At the ML-r²SCAN level, a neutral vacant copper site (VCu) in CuAsP [Pnma, No. 62] (Cu-rich) shows an E_f of 0.7 eV.